# Values estimated by a neural network for possibly hypothetical materials

With ML-DFT (r2SCAN), we obtain for amorphous Ge41Sb15Te17Se27 (remark: a learned potential made the glass) a low-frequency dielectric constant of 27.6.
Calculations on orthorhombic Hf7LuN5Pt (Pnnm) with ML-DFT (r2SCAN) yield a shear modulus G of 125 GPa.
With ML-r2SCAN+U, we obtain for Pb2Fe2Si2O9 (Pbcn) an effective mass of a hole (m*_h) of 3.4 m_e.
Calculations on a cubic ThGe (100)/tetragonal InGaSb2 (100) [zincblende (110)] Schottky contact with ML-r2SCAN+rVV10 with HSE06 band edges (remark: this method failed a lab check) yield an electron barrier height of -0.01 eV.
With ML-r2SCAN+rVV10, we obtain for monolayer α-In2Se3 (octahedral In down) on a 1T-TaSe2 electrode an energy per unit area to separate the interface into unrelaxed slabs of 0.26 J/m^2.
With an ML model of a dielectric-dependent hybrid+SOC, we obtain for the SrHf0.5Sn0.5O3–SrZr0.5Hf0.5O3 heterointerface grown on K0.5Ag0.5NbO3(001) (remark: this method failed a lab check) a VBO (SrHf0.5Sn0.5O3 relative to SrZr0.5Hf0.5O3) of -0.19 eV.
With ML-DFT (r2SCAN), we obtain for a neutral C vacancy in Hf4SnC2 (Cmcm) (C-rich) a ΔE_f of 2.91 eV.
Calculations on trigonal Ag2PtSr5 (P31) with ML-DFT (r2SCAN) yield an estimated band gap E_g of 0.00 eV.
With ML-DFT (r2SCAN), we obtain for tetragonal In6LaSr(001) surface (P4/mmm) a surface energy σ of 0.69 J/m^2.
With ML-DFT (r2SCAN), we obtain for a dilute Mn solute in Ta (Im-3m) a ΔH_sol (elemental solute reference) of 0.27 eV.
With ML-DFT (r2SCAN), we obtain for crystalline MoTaN2 on amorphous ZrO2 with 4.5 O/nm² between them (remark: a learned potential made the glass) a work per unit area to separate the interface without relaxation of 4.55 J/m^2.
With ML-DFT (r2SCAN), we obtain for AlAs (001) contacted by Mo an interfacial energy of 1.58 J/m^2.
With ML-DFT (r2SCAN), we obtain for rhombohedral AgAlO2(01-15) surface (R-3m) (from the bulk band edges) a valence band maximum below the vacuum level of 4.86 eV.
Calculations on orthorhombic N3Ni5Pr2 (Ibam) with ML-DFT (r2SCAN) yield a Drude plasma frequency calculated with r2SCAN of 1.96 eV.
Calculations on the (010) surface of Hf3FeC (Cmcm) with ML-DFT (r2SCAN) yield a surface energy σ of 2.00 J/m^2.
Calculations on monoclinic AsTe6Zr2(20-1) surface (C2/m) with ML-r2SCAN+D4 yield a surface energy σ of 0.14 J/m^2.